1. ordered CdSnSb₁.₅P₀.₅ in C2, No. 5: ML-r²SCAN+rVV10 distance to the next conduction band 0.90 eV
2. Sr₂OS in Cmc2₁, No. 36: ML-r2SCAN distance to the next conduction band 0.76 eV
3. C₈H₅BrO₃ in P3m1, No. 156: ML-r²SCAN+rVV10 distance to the next conduction band 0.03 eV
4. Na2GeTe2S in Cmc21: ML-r²SCAN+rVV10 distance to the next conduction band 0.40 eV
5. Sr₂CdSeSn in Cmc2₁, No. 36: ML-r²SCAN+rVV10 distance to the next conduction band 0.35 eV
6. C2H7O8PMg in P1: ML-r²SCAN+rVV10 distance to the next conduction band 0.15 eV
7. copper(II) molybdate in C2/c, No. 15: ML-r2SCAN distance to the next conduction band 0.08 eV
8. NaMg₄Ru₂H₁₃ in R-3, No. 148: ML-r2SCAN distance to the next conduction band 0.47 eV
9. Bi2Zr2O5S2 in I4/mmm: ML-r2SCAN distance to the next conduction band 0.51 eV
10. CsGaP₄O₁₂ in C2/m, No. 12: ML-r2SCAN distance to the next conduction band 1.13 eV
11. TaTlO₄ in Cmc2₁, No. 36: ML-r2SCAN distance to the next conduction band 1.10 eV
12. Cs₆Si₆Te₄W₆S₂₃ in Cm, No. 8: ML-r²SCAN+rVV10 distance to the next conduction band 0.07 eV